{"compound": "Al3O3N", "space_group": "R-3m, #166", "system": "Fe substituting for Al (Fe_Al), in the growth that favours it most", "method": "ML-r²SCAN with HSE06 band edges", "remark": "further charges may be stable", "formation energy with the Fermi level at midgap [eV]": 1.23}
{"compound": "TcRhSi3", "space_group": "Pbcn", "system": "temperature: 300", "method": "ML-r2SCAN meta-GGA", "κL (avg., isotopically pure, 300 K, r2SCAN-BTE) [W m⁻¹ K⁻¹]": 3.8}
{"compound": "SrHf2O5", "space_group": "P-4", "system": "interstitial Li, in the growth that favours it most", "method": "ML-r²SCAN with HSE06 band edges", "remark": "further charges may be stable", "formation energy with the Fermi level at midgap [eV]": -0.76}
{"compound": "MnFeO2", "space_group": "C2/m, #12", "system": "neutral Fe vacancy (V_Fe), Fe-rich", "method": "ML-r2SCAN meta-GGA", "formation energy E_f [eV]": 0.62}
{"compound": "BaSnO3", "space_group": "Pm-3m", "system": "La on Ba's site", "method": "ML-HSE06 hybrid DFT", "remark": "further charges may be stable", "(+1/0) donor level above the valence band [eV]": 2.53}
{"compound": "(221)-oriented HfPb2O6 surface", "space_group": "P42/mnm, #136", "method": "an ML model of the study of adsorption in HSE06 (starting from r²SCAN's structures)", "adsorption energy E_ads of O at the HSE06 level [eV]": 3.14}
{"compound": "(111)-oriented PtSn surface", "space_group": "Pnma, #62", "method": "ML-r2SCAN meta-GGA", "work function φ [eV]": 4.59}
{"compound": "Ti2Pd3 on GaN(000-1)", "method": "ML-r²SCAN with HSE06 band edges", "remark": "this method failed a lab check", "Ec − EF at the interface [eV]": 0.85}